Machine-learning estimates for real and hypothetical materials (not calculations).

CaOGaIn2 (space group I4mm, no. 107) by ML-r2SCAN -> ħω_p 4.93 eV
HfCrP (space group I4/mmm) by ML-r2SCAN -> ħω_p 3.02 eV
Ti3Fe6Co4BAs6 (space group I-4m2) by ML-r2SCAN -> ħω_p 1.73 eV
Sr4Si21P3Rh13 (space group P1, no. 1) by ML-r2SCAN -> ħω_p 1.90 eV